Machine-learning estimates, not calculations

surrogate HSE06 predicts that W occupying one Ge site in the first coordination shell of a single Zr atom replacing Ge in hexagonal GeO2 has a binding energy with pair and constituents neutral of 0.31 eV.
surrogate HSE06 predicts that a zirconium vacancy beside boron in place of one zirconium atom in monoclinic ZrO2 in P21/c has a complex binding energy with E_F at the host's own trapped hole's level of 0.38 eV.
estimated HSE06 predicts that Se on S's site next to interstitial H in 2H-WS2 has a complex binding energy with E_F at the valence band's top of 0.12 eV.
surrogate HSE06 predicts that B substituting for Si in the first coordination shell of Br occupying one O site in α-quartz SiO2 has a reaction energy gain for B_Si(0) + Br_O(+1) → B_Si–Br_O(+1) of 1.47 eV.
estimated HSE06 predicts that substitutional Li on the Ga sublattice next to an O_i interstitial in β-Ga2O3 has a binding energy when E_F lies at the host's own trapped hole's level of 1.68 eV.
surrogate HSE06 gives C on O's site next to interstitial Cu in rutile SnO2 in P42/mnm a charge-conserving binding energy for C_O(-1) + Cu_i(+1) → C_O–Cu_i(0) of 1.29 eV.
ML-predicted HSE06 gives a Co interstitial paired with a Li_i interstitial in monoclinic HfO2 in P21/c an energy lowering upon pairing, Co_i(-1) + Li_i(+1) → Co_i–Li_i(0) of 0.56 eV.
ML-predicted HSE06 gives the 1NN complex of Ge on the Ce sublattice with the Ga_Ce substitutional defect in fluorite CeO2 a binding energy at E_F = mid-gap of 0.41 eV.